Surrogate-model predictions

crystal & functional & remark & ideal work of separation [J/m2] \\
\hline
trigonal Te(10-10) covered by orthorhombic YGe3(010) & ML-r²SCAN+rVV10 & this method failed a lab check: work of separation & 1.81 \\
trigonal CaZn2As2(0001) covered by hexagonal Ti3SiC2(0001) & ML-r²SCAN+rVV10 & this method failed a lab check: work of separation & 2.78 \\
hexagonal YGa2(0001) covered by cubic Ac(111) & ML-r²SCAN+rVV10 & - & 2.82 \\
orthorhombic Pd3Te2(021) covered by cubic NiAl(111) & ML-r²SCAN+rVV10 & - & 2.93 \\
tetragonal PbTiO3(100) covered by cubic ScRh3(110) & ML-r²SCAN+rVV10 & this method failed a lab check: work of separation & 2.19 \\
monoclinic MgWO4(110) covered by rhombohedral Ni3Se2(01-12) & ML-r²SCAN+rVV10 & this method failed a lab check: work of separation & 0.66 \\
hexagonal WSe2(0001) covered by cubic NbFeSb(100) & ML-r²SCAN+rVV10 & - & 0.88 \\
Im-3m Fe(110) on I4/mmm NbGa3(101) & ML-r²SCAN+rVV10 & - & 3.78 \\
trigonal Se(10-10) covered by cubic CuBr(110) & ML-r²SCAN+rVV10 & - & 0.2 \\
Cd(0001)/RhSi(110) & ML-r²SCAN+rVV10 & this method has passed no lab check, and failed one on pairs that react & 1.56 \\
P63/mmc CrSb(10-10) on Im-3m Nb(110) & ML-r²SCAN+rVV10 & - & 2.87 \\
Nb(110)/Bi2O3(010) & ML-r²SCAN+rVV10 & this method failed a lab check: a work of adhesion's change between two substrates & 2.14 \\
Cmc21 SrBi2Ta2O9(100) on Cmme Pb2OClF(010) & ML-r²SCAN+rVV10 & - & 0.8 \\
P63/mmc Ta2GaC(0001) on P63/mcm Y5Ge3(0001) & ML-r²SCAN+rVV10 & - & 3.33 \\
tetragonal ZrH2(112) covered by hexagonal MoP(0001) & ML-r²SCAN+rVV10 & - & 3.13 \\
cubic TmTl(111) covered by cubic YRh2(111) & ML-r²SCAN+rVV10 & - & 3.49 \\
orthorhombic Sc2Te3(001) covered by hexagonal Hf5Al3N(10-10) & ML-r²SCAN+rVV10 & this method failed a lab check: work of separation & 1.15 \\
Fm-3m Co2MnSi(111) on P2/c YTaO4(010) & ML-r²SCAN+rVV10 & this method failed a lab check: work of separation & 1.44 \\
cubic LaSe(100) covered by cubic TiRe(100) & ML-r²SCAN+rVV10 & - & 2.47 \\
SiC(110) [F-43m] covered by hexagonal Dy(0001) & ML-r²SCAN+rVV10 & this method failed a lab check: work of separation & 3.69 \\
hexagonal Ru(10-11) covered by cubic ZrC(100) & ML-r²SCAN+rVV10 & - & 3.61 \\
Fddd TiGe2(111) on P21/c TaON(100) & ML-r²SCAN+rVV10 & this method failed a lab check: work of separation & 1.46 \\
Pm-3m ZrRh3(111) on P6/mmm La10Si8O3(10-10) & ML-r²SCAN+rVV10 & - & 3.31 \\
orthorhombic K2PtS2(011) covered by orthorhombic CaAg(001) & ML-r²SCAN+rVV10 & this method failed a lab check: work of separation & 0.63 \\
tetragonal Pt2Si(112) covered by orthorhombic MoP2(111) & ML-r²SCAN+rVV10 & - & 2.38 \\
cubic AlSb(111)A covered by rhombohedral Ga2O3(0001) & ML-r²SCAN+rVV10 & - & 1.83 \\
tetragonal PbF4(001) covered by cubic GeTe(110) & ML-r²SCAN+rVV10 & - & 1.4 \\
P42/mnm IrO2(110) on Im-3m Cs(110) & ML-r²SCAN+rVV10 & - & 1.62 \\
P42/nmc HfO2(001) on Ibam SiS2(010) & ML-r²SCAN+rVV10 & - & 0.21 \\
cubic PbSe(111) covered by TiSi2(111) [Fddd] & ML-r²SCAN+rVV10 & this method failed a lab check: work of separation & 0.67 \\
cubic FeSi(100) covered by cubic Li3Sb(100) & ML-r²SCAN+rVV10 & - & 1.92 \\
tetragonal Nb5Ge3(110) covered by hexagonal ZrTe(11-20) & ML-r²SCAN+rVV10 & - & 2.35 \\